{"formula": "In0.125Ga0.875As0.625Sb0.375/Zn0.5Cd0.5Te on InP(001)", "xc": "ML-HSE06 + SOC", "remark": "this method failed a lab check", "conduction band offset (Zn0.5Cd0.5Te relative to In0.125Ga0.875As0.625Sb0.375) [eV]": 0.71}
{"formula": "La32Zn40SiP7", "sg": "P3m1", "case": "(11-20)-oriented surface", "xc": "ML-DFT-r2SCAN", "ΔE_H* (r2SCAN) [eV]": -0.90}
{"formula": "Al6Zn2O9", "sg": "Fddd", "case": "(110)-oriented surface", "xc": "an ML model of the study of adsorption in HSE06 (starting from r2SCAN's structures)", "DFT-HSE06 adsorption energy of atomic hydrogen [eV]": -0.51}
{"formula": "Si0.25Ge0.75/Si0.9375Sn0.0625 on Ge(110)", "xc": "ML-HSE06 + SOC", "remark": "this method failed a lab check", "valence band offset (Si0.25Ge0.75 relative to Si0.9375Sn0.0625) [eV]": 0.31}
{"formula": "F-43m ZnS(100) on Fm-3m Pb(100), fit 4", "xc": "ML-r2SCAN+rVV10", "remark": "this method failed a lab check", "work of separation per unit area [J/m2]": 0.77}
{"formula": "Pd2B", "sg": "Pnnm", "case": "(010)-oriented surface", "xc": "ML-RPBE", "specific surface energy [J/m2]": 1.24}
{"formula": "In0.1875Ga0.8125As/In0.75Ga0.25As0.5P0.5 on GaAs(001)", "xc": "ML-HSE06 + SOC", "remark": "this method failed a lab check", "valence band offset (In0.1875Ga0.8125As relative to In0.75Ga0.25As0.5P0.5) [eV]": 0.10}
{"formula": "Ca2PaPuO8", "sg": "Cmmm", "xc": "ML-DFT-r2SCAN", "mh* [m_0]": 2.13}
{"formula": "MgF2", "sg": "P42/mnm", "case": "interstitial Cu", "xc": "ML-r2SCAN with HSE06 band edges", "remark": "further charges may be stable", "(+/0) level relative to the valence band maximum [eV]": 7.71}
{"formula": "film of Co(0001) on GaN(10−10) (wurtzite structure)", "xc": "ML-r2SCAN+rVV10", "remark": "this method failed a lab check", "interface separation energy [J/m2]": 2.28}
{"formula": "R-3m PdCoO2(01-15) on F-43m CdSe(100)", "xc": "ML-r2SCAN+rVV10 with HSE06 band edges", "remark": "this method failed a lab check", "ΦBn [eV]": 0.11}
{"formula": "MgO2H2(0001) (P-3m1)/ZrO2(110) (P21/c) junction", "xc": "ML-r2SCAN+rVV10 with HSE06 band edges", "valence band offset (MgO2H2 relative to ZrO2) [eV]": -1.12}
{"formula": "AgGaSnSe4", "sg": "I-4", "xc": "ML-DFT-r2SCAN", "r2SCAN-calculated ε_inf": 7.60}
{"formula": "film of Ir3Hf on HfO2", "xc": "ML-DFT-r2SCAN", "remark": "a learned potential made the glass; this method failed a lab check", "effective gate work function φm,eff [eV]": 4.30}
{"formula": "Ba3SnGe3Se", "sg": "Pnma", "case": "(001) surface", "xc": "ML-r2SCAN+rVV10", "ionization potential [eV]": 2.97}
{"formula": "CaY3MgAu3Si4", "sg": "Cmcm", "case": "(021)-oriented surface", "xc": "ML-DFT-r2SCAN", "specific surface energy [J/m2]": 1.16}